Crystal & Space group & Case & Functional & Remark & Transition level above valence band (0/-1) [eV] \\
\hline
cubic Cd3ZnS4 & P-43m & Y on the S site & ML-r2SCAN with HSE06 band edges & further charges may be stable & 2.23 \\
MnGa2S4 & I-42m & Ga on S's site & ML-r2SCAN+rVV10 with HSE06 band edges & further charges may be stable & 2.05 \\
monoclinic Li4P2S7 & C2/c & N on the S site & ML-r2SCAN with HSE06 band edges & further charges may be stable & 1.01 \\
monoclinic La2O2(SO4) & C2/c & N on the O site & ML-HSE06 & further charges may be stable & 1.94 \\
triclinic BeCd8Ga7Cu7Se23 & P1 & Ir on the Se site & ML-HSE06 & further charges may be stable & 0.58 \\
CdCl & I41/amd & Cl vacancy & ML-HSE06 & further charges may be stable & 1.97 \\
cubic SrO & Fm-3m & Cl on the O site & ML-r2SCAN with HSE06 band edges & further charges may be stable & 5.13 \\
hexagonal Mg4PoSe3 & P-6 & vacancy on the Mg sublattice & ML-DD-RSH-CAM & further charges may be stable & 0.91 \\
SrPTe3 & P21/c & C on P's site & ML-HSE06 & further charges may be stable & 0.40 \\
AlAs & F-43m & Sn on As's site & ML-DD-RSH-CAM & further charges may be stable & 1.06 \\
monoclinic Ga2SiS5 & P21 & vacancy on the S sublattice & ML-DD-RSH-CAM & further charges may be stable & 3.12 \\
RbAgSe4 & P212121 & C on Se's site & ML-r2SCAN+rVV10 with HSE06 band edges & further charges may be stable & 1.55 \\
orthorhombic SrTlBiSe2O6 & Pmmn & vacancy on the Sr sublattice & ML-r2SCAN with HSE06 band edges & further charges may be stable & 0.63 \\
orthorhombic Ag2SnSe2Te & Cmc21 & vacancy on the Te sublattice & ML-DD-RSH-CAM & further charges may be stable & 0.62 \\
tetragonal ZrSnO4 & I41/a & vacancy on the Sn sublattice & ML-r2SCAN with HSE06 band edges & further charges may be stable & 1.91 \\
K4CuAgSb2 & C2/m & K vacancy & ML-HSE06 & further charges may be stable & 0.24 \\